Predictions of a model fitted to DFT for possibly hypothetical materials:

ML-DFT (r2SCAN) run on Ge4Ni3PdRu2 in P21/c finished: L* = 76
ML-DFT (r2SCAN) run on Rh2Sb3Y3 in Cmcm finished: L* = 71
ML-DFT (r2SCAN) run on In2YMgS4 in P2/m finished: L* = 57
ML-DFT (r2SCAN) run on V2Mn6Al in C2/m finished: L* = 76
ML-DFT (r2SCAN) run on Ni4CuSb in C2/m finished: L* = 78
ML-DFT (r2SCAN) run on Ca2La2SrTi5 in I4/mmm finished: L* = 80
ML-r2SCAN+rVV10 run on Ge3La6S2Te in C2/m finished: L* = 63
ML-DFT (r2SCAN) run on Ca5Pd6Sc in Cmmm finished: L* = 84
ML-DFT (r2SCAN) run on C4Gd3Nd9S8 in C2/c finished: L* = 56
ML-DFT (r2SCAN) run on HfNi3Si2 in C2/m finished: L* = 76
ML-DFT (r2SCAN) run on ScZrSnO6 in P42nm finished: L* = 35
ML-DFT (r2SCAN) run on VPdGa2 in R-3m finished: L* = 78